Estimated by a model fitted to DFT

| compound | functional | remark | work of separation W_sep [J/m²] |
|---|---|---|---|
| tetragonal TiGa₃(112)/hexagonal Be(101̄0) stack | surrogate r²SCAN+rVV10 | - | 2.56 |
| monoclinic Sr₂Ru₃O₁₀(101̄)/orthorhombic BaSiO₃(001) stack | surrogate r²SCAN+rVV10 | this method failed a lab check: work of separation | 0.84 |
| CsCl-type TbZn(110)/hexagonal Ho(0001) stack | surrogate r²SCAN+rVV10 | - | 2.35 |
| tetragonal Pd₄Se(001)/4H SiC(112̄0) stack | surrogate r²SCAN+rVV10 | this method failed a lab check: work of separation | 3.5 |
| I4/mmm NbGa3(101) on P-3m1 TiSe2(0001) | surrogate r²SCAN+rVV10 | - | 1 |
| orthorhombic Cu₂GeTe₃(010)/Chevrel-phase Mo₃Te₄(011̄2) stack | surrogate r²SCAN+rVV10 | - | 0.49 |
| Im-3m Mo(110) on P63mc ZnS(0001)A | surrogate r²SCAN+rVV10 | this method failed a lab check: work of separation | 1.92 |
| tetragonal KGa₃(112)/orthorhombic CaCl₂(110) stack | surrogate r²SCAN+rVV10 | - | 0.49 |
| fcc Au(110)/β′-TaRu(111) stack | surrogate r²SCAN+rVV10 | - | 4.07 |
| Na(110) in contact with NbN(110) | surrogate r²SCAN+rVV10 | this method has passed no lab check, and failed one on pairs that react | 1.6 |
| Pm-3m LaSn3(100) on P-4m2 AlInP2(112) [zincblende (110)] | surrogate r²SCAN+rVV10 | this method failed a lab check: work of separation | 1.13 |
| Fm-3m Pd(110) on Im-3m Nb(100) | surrogate r²SCAN+rVV10 | - | 4.91 |